Rough figures, taken from calculations and perturbed at random

At the approximate HSE06 hybrid DFT level, Ge on Al's site next to La on Al's site in α-Al2O3 (R-3c) shows an association energy for Ge_Al[1-] + La_Al[0] ⇌ (Ge_Al–La_Al)[1-] (energy cost of separating the pair) of 0.23 eV.
At the approximate HSE06 hybrid DFT level, a boron atom occupying a silicon lattice site paired with hydrogen in an interstitial position in 4H-CSi (P63mc, hexagonal) shows an association energy for neutral defects (energy cost of separating the pair) of 4.18 eV.
According to approximate HSE06 hybrid DFT, a gallium interstitial in wurtzite GaN has a (2+/1+) double donor level above the valence band of 2.15 eV.
According to approximate r2SCAN meta-GGA, S migration by the interstitial mechanism in BeO (P63mc) (wurtzite, charge +2) has a migration energy barrier along the [1 1 0] direction of 0.64 eV.
According to approximate HSE06 hybrid DFT, Sb_i migration in cubic Cu2O (Pn-3m, cubic) (cuprite, charge state +1) (remark: The lowest form's or the saddle's largest moves, in the smaller cell and then in HSE06, add up to over 0.8 Å, so HSE06's value is less sure; In HSE06, in the smaller cell, the end of a hop relaxed to below the form that HSE06's barrier counts from, so that barrier may be too low by about 0.2 eV) has a three-dimensional migration energy of 0.41 eV.
At the approximate HSE06 hybrid DFT level, a tin atom occupying a hafnium lattice site paired with copper in an interstitial position in m-HfO2 (remark: some electrons of Sn_Hf–Cu_i(-3) may be the host's own; the host may rearrange around Sn_Hf–Cu_i(-3)) shows a (1-/3-) transition level above the valence band of 5.21 eV.
At the approximate HSE06 hybrid DFT level, F on O's site next to interstitial H in alpha-quartz SiO2 (P3221) shows an association energy for F_O[1+] + H_i[1-] ⇌ (F_O–H_i)[0] (energy cost of separating the pair) of 3.39 eV.
At the approximate r2SCAN meta-GGA level, Mg_i migration in hexagonal Se2W (P63/mmc, hexagonal) (bulk 2H, charge state +2) shows a migration energy for two-dimensional diffusion in the (0 0 1) plane of 1.09 eV.
At the approximate HSE06 hybrid DFT level, a fluorine atom occupying an oxygen lattice site paired with a nitrogen atom occupying an oxygen lattice site in cubic O3Y2 shows an association energy for neutral defects (energy cost of separating the pair) of 2.72 eV.
At the approximate r2SCAN meta-GGA level, N_i migration in cubic CTa (Fm-3m, cubic) (rock-salt) shows a three-dimensional migration energy of 1.16 eV.
According to approximate HSE06 hybrid DFT, a beryllium atom occupying a gallium lattice site paired with a silicon atom occupying a gallium lattice site in β-Ga2O3 has an association energy for neutral defects (energy cost of separating the pair) of 3.51 eV.
At the approximate HSE06 hybrid DFT level, a carbon atom occupying an oxygen lattice site paired with a gallium atom occupying a zirconium lattice site in monoclinic O2Zr shows a (2+/1+) double donor level above the valence band of 3.12 eV.
According to approximate HSE06 hybrid DFT, a lanthanum atom occupying a hafnium lattice site paired with a titanium atom occupying a hafnium lattice site in monoclinic HfO4Zr (Pc, monoclinic) (an ordered alloy) (remark: the host may rearrange around La_Hf–Ti_Hf(+1); the host may rearrange around La_Hf–Ti_Hf(+2)) has a (2+/1+) double donor level above the valence band of 0.42 eV.
At the approximate HSE06 hybrid DFT level, Al on C's site next to interstitial C in C (Fd-3m) (remark: Al_C–C_i(+3) has rearranged away from the named sites; Al_C–C_i(+3) may not be converged; Al_C–C_i(+2) has rearranged away from the named sites) shows a (3+/2+) triple donor level above the valence band of 0.7 eV.
According to approximate HSE06 hybrid DFT, O on P's site next to interstitial H in zinc-blende GaP (F-43m) has an association energy for Fermi energy at mid-gap (energy cost of separating the pair) of 1.75 eV.
According to approximate HSE06 hybrid DFT, a zirconium atom occupying an aluminum lattice site paired with hydrogen in an interstitial position in wurtzite AlN (remark: at or just beyond a band edge in HSE06) has a (1-/2-) double acceptor level below the conduction band of -0.22 eV.
At the approximate HSE06 hybrid DFT level, a lanthanum atom occupying a hafnium lattice site paired with a phosphorus atom occupying a silicon lattice site in hafnon (HfO4Si) shows an association energy for Fermi energy at the valence band edge (energy cost of separating the pair) of -0.37 eV.
According to approximate HSE06 hybrid DFT, an aluminum atom occupying a tin lattice site paired with a gallium atom occupying a tin lattice site in rutile O2Sn has an association energy for Al_Sn[1-] + Ga_Sn[1-] ⇌ (Al_Sn–Ga_Sn)[2-] (energy cost of separating the pair) of -0.26 eV.
According to approximate HSE06 hybrid DFT, a boron–nitrogen divacancy in hexagonal BN has a (0/1-) acceptor level above the valence band of 2.22 eV.
According to approximate HSE06 hybrid DFT, B on Ga's site next to Ga on As's site in zinc-blende GaAs (F-43m) (remark: B_Ga–Ga_As(-2) can rearrange into a lower defect; B_Ga–Ga_As can rearrange into a lower defect) has an association energy for Fermi energy at the conduction band edge (energy cost of separating the pair) of 0.17 eV.
At the approximate HSE06 hybrid DFT level, Ga on Ge's site next to Sb on Ge's site in diamond-cubic Ge (Fd-3m) shows an association energy for Ga_Ge[1-] + Sb_Ge[1+] ⇌ (Ga_Ge–Sb_Ge)[0] (energy cost of separating the pair) of 0.63 eV.
According to approximate HSE06 hybrid DFT, N on O's site next to N on O's site in InGaZnO4 (P2/m) (an ordered alloy) has an association energy for Fermi energy at the conduction band edge (energy cost of separating the pair) of 0.03 eV.
At the approximate HSE06 hybrid DFT level, an aluminum atom occupying a magnesium lattice site paired with a magnesium vacancy defect in rock-salt MgO shows a (1+/0) donor level above the valence band of 0.27 eV.
According to approximate HSE06 hybrid DFT, Ca vacancy in CaF2 (Fm-3m) (remark: the host may rearrange around v_Ca(+1); a lower state of v_Ca(+1) may be missing; the host may rearrange around v_Ca(0)) has a (1+/0) donor level above the valence band of 1.18 eV.
At the approximate HSE06 hybrid DFT level, a lithium atom occupying a zinc lattice site paired with a sulfur atom occupying an oxygen lattice site in wurtzite OZn (P63mc, hexagonal) (remark: Li_Zn–S_O(+5) can rearrange into a lower defect; Li_Zn–S_O(+5) may not be converged; Li_Zn–S_O(+3) has rearranged away from the named sites; Li_Zn–S_O(+3) may not be converged) shows a (5+/3+) transition level above the valence band of 0.46 eV.